Machine-learning estimates, not calculations

With ML-predicted r²SCAN+rVV10, we obtain for Tm₂O₂S(0001) (P-3m1) with a HfIr₃(111) (Pm-3m) overlayer (remark: this method failed a lab check: work of separation) a work of interfacial separation of 2.07 J/m2.